These calculated values have been blurred a little, so none is exact

4H-silicon carbide (P6₃mc, no. 186), nearest-neighbor Ge_Si–V_C pair
functional: approximate DFT-HSE06
charge-state transition level (+1/0) referenced to the VBM: 1.55 eV

θ-Al2O3 (C2/m), N on O's site next to a vacancy of Al
functional: approximate DFT-HSE06
remark: N_O–v_Al can rearrange into a lower defect
pairing energy (positive if bound) for (N_O–V_Al)′′ from N_O× + V_Al′′: 0.77 eV

hafnium oxide (Pca2₁, no. 29), nearest-neighbor La_Hf–Y_Hf pair
functional: approximate DFT-HSE06
remark: the host may rearrange around La_Hf–Y_Hf(+1); the host may rearrange around La_Hf(+1)
pairing energy (positive if bound) for (La_Hf–Y_Hf)• from La_Hf• + Y_Hf×: 0.43 eV

monoclinic ZrO2 (P21/c), Ga on Zr's site next to La on Zr's site
functional: approximate DFT-HSE06
remark: the host may rearrange around Ga_Zr–La_Zr(0)
pairing energy (positive if bound) for (Ga_Zr–La_Zr)× from Ga_Zr× + La_Zr×: 2.06 eV

zircon-type hafnium silicate, nearest-neighbor N_O–Hᵢ pair
functional: approximate DFT-HSE06
remark: N_O–H_i(+6) may not be converged; the host may rearrange around N_O–H_i(+6); N_O(+5) may not be converged; the host may rearrange around N_O(+5)
pairing energy (positive if bound) for (N_O–Hᵢ)•••••• from N_O••••• + Hᵢ•: -1.13 eV

ordered Hf₀.₅Zr₀.₅O₂ (Pc, no. 7), nearest-neighbor Sc_Hf–Sc_Hf pair, an ordered alloy
functional: approximate DFT-HSE06
remark: the host may rearrange around Sc_Hf–Sc_Hf(+1)
charge-state transition level (+1/0) referenced to the VBM: 0.57 eV

wurtzite gallium nitride, nearest-neighbor Be_Ga–V_Ga pair
functional: approximate DFT-HSE06
remark: Be_Ga–v_Ga(+2) can rearrange into a lower defect; the host may rearrange around Be_Ga–v_Ga(+2); Be_Ga–v_Ga can rearrange into a lower defect
pairing energy (positive if bound) for (Be_Ga–V_Ga)•• from Be_Ga× + V_Ga• + h⁺: 1.46 eV

beta-Ga2O3 (C2/m), In on Ga's site next to interstitial Li
functional: approximate DFT-HSE06
pairing energy (positive if bound) for neutral pair from neutral constituents: 0.29 eV